Approximate values: calculated results with some random noise added.

If you need the binding energy (positive if bound) for neutral pair from neutral constituents for La$_{\mathrm{Ca}}$–V$_{\mathrm{F}}$ in alpha-calcium difluoride, approximate HSE06 gives about 1.33 eV.
The approximate HSE06 metastable (+/0) charge transition level below the CBM for C on B's site next to interstitial H in h-BN (P63/mmc) is about 5.4 eV.
The approximate r2SCAN data give the vacancy formation energy for V$_{\mathrm{Cu}}$-mediated Al$_{\mathrm{Cu}}$ diffusion in Cu (copper) as 1.50 eV.
Going by approximate r2SCAN+rVV10, the work of adhesion W$_{adh}$ for rigid separation for single-layer WS$_2$ contacted by Au(100) should be 0.72 J m-2.
In approximate r2SCAN, the segregation energy from bulk Si associated with the Ge/Si(110) heterostructure with an interfacial Ge or Si atom replaced by B (at a coverage of 0.8 × 10¹⁴ atoms cm⁻²) is about -0.32 eV.
The approximate HSE06 functional places the binding energy (positive if bound) for neutral pair from neutral constituents for Ga$_{\mathrm{Al}}$–Zn$_{\mathrm{Al}}$ in AlN (aluminium nitride) at about -0.15 eV.
Next is C on N's site next to Zn on Ga's site in wurtzite GaN (P63mc), where approximate r2SCAN puts the (−/2−) charge transition level above the VBM at 1.90 eV.
For the Si/amorphous Ti$_{0.50}$Si$_{0.50}$ interface (sample 11) with S in place of Si at site 1 of layer 2 (neighboring atoms: 1 Ti and 4 Si), the approximate HSE06 + spin-orbit coupling change in electron barrier height (ΔΦ$_B$,n) is about -0.1 eV.
If approximate HSE06 + spin-orbit coupling is used for Si0.25Ge0.65625Sn0.09375/Ge on Ge(110), the resulting conduction band offset of Ge with respect to Si$_{0.25}$Ge$_{0.65625}$Sn$_{0.09375}$ is 0.11 eV.
The predicted segregation energy from bulk Si for the Ge/Si(001) heterostructure with an interfacial Ge or Si atom replaced by Ga (at a coverage of 1.69 × 10¹⁴ atoms cm⁻²), using approximate r2SCAN, is about -0.53 eV.
The binding energy (positive if bound) for neutral pair from neutral constituents for Zn$_{\mathrm{Al}}$–Zr$_{\mathrm{Al}}$ in alpha-aluminum(III) oxide (No. 167), according to approximate HSE06, is 6.02 eV.
Question: For Hf migration by the interstitial mechanism in BAs (F-43m, zinc-blende, charge +2), what is the 3D migration barrier in approximate r2SCAN? Answer: about 2.7 eV.
With approximate HSE06, the interstitial site energy in the bulk-like region of Si, referenced to the main interfacial site for the Cl interstitial at the interface between Ge and the Si(110) substrate (at a coverage of 1.59 × 10¹⁴ atoms cm⁻²) (remark: another sort of site lies lower) is 0.09 eV.
The entry for Be diffusing interstitially in rhombohedral LiTaO$_3$ (lithium metatantalate) (No. 161, rhombohedral, doubly positive) records the approximate r2SCAN upper bound for the barrier height of long-range 3-D migration as about 0.93 eV.
Going by approximate dielectric-dependent hybrid + spin-orbit coupling, the conduction band offset of BiInO$_3$ with respect to SrZr$_{0.5}$Ti$_{0.5}$O$_3$ for the SrZr$_x$Ti$_{1-x}$O$_3$ (x = 0.5)/BiInO$_3$ interface on SrZr$_{0.5}$Ti$_{0.5}$O$_3$(001) (remark: this method failed a lab check: barrier for electrons) should be -0.2 eV.
For the Au$_3$In–ZnO(0001) interface (remark: this method failed its lab check), the electron injection barrier at the approximate r2SCAN with HSE06 band edges level of theory is about -0.04 eV.
